At the ML-r²SCAN+rVV10 with HSE06 band edges level, monolayer MoS2 on Nb(110) (remark: this method failed a lab check) shows an n-type Schottky barrier height of 0.80 eV.

According to ML-r²SCAN+rVV10 with HSE06 band edges, the 1L-BiOI/gold(111) interface (remark: this method failed a lab check) has an n-type Schottky barrier height of -0.23 eV.

According to ML-r²SCAN+rVV10 with HSE06 band edges, the 1L-phosphorene/bismuth(0001) interface (remark: this method failed a lab check) has an n-type Schottky barrier height of 0.48 eV.

According to ML-r²SCAN+rVV10 with HSE06 band edges, the 1L-GeS/nickel disilicide (110) interface (remark: this method failed a lab check) has an n-type Schottky barrier height of 1.22 eV.

According to ML-r²SCAN+rVV10 with HSE06 band edges, the 1L-ZrS<sub>3</sub>/niobium nitride (100) interface (remark: this method failed a lab check) has an n-type Schottky barrier height of 0.16 eV.

According to ML-r²SCAN+rVV10 with HSE06 band edges, the 1L-ZrS<sub>3</sub>/tin(100) interface (remark: this method failed a lab check) has an n-type Schottky barrier height of 0.11 eV.

According to ML-r²SCAN+rVV10 with HSE06 band edges, the 1L-α-In<sub>2</sub>Se<sub>3</sub> (octahedral indium down)/arsenic(0001) interface (remark: this method failed a lab check) has an n-type Schottky barrier height of -0.32 eV.

According to ML-r²SCAN+rVV10 with HSE06 band edges, the 1L-SnS<sub>2</sub>/zirconium silicon sulfide interface (remark: this method failed a lab check) has an n-type Schottky barrier height of 0.26 eV.

According to ML-r²SCAN+rVV10 with HSE06 band edges, the 1L-α-In<sub>2</sub>Se<sub>3</sub> (octahedral indium down)/iridium ditelluride interface (remark: this method failed a lab check) has an n-type Schottky barrier height of -0.16 eV.

At the ML-r²SCAN+rVV10 with HSE06 band edges level, the 1L-GeSe/molybdenum(111) interface (remark: this method failed a lab check) shows an n-type Schottky barrier height of 1.04 eV.

At the ML-r²SCAN+rVV10 with HSE06 band edges level, the 1L-ZrSe<sub>3</sub>/indium(101) interface (remark: this method failed a lab check) shows an n-type Schottky barrier height of 0.36 eV.

According to ML-r²SCAN+rVV10 with HSE06 band edges, the 1L-SnS<sub>2</sub>/cobalt(0001) interface (remark: this method failed a lab check) has an n-type Schottky barrier height of 0.40 eV.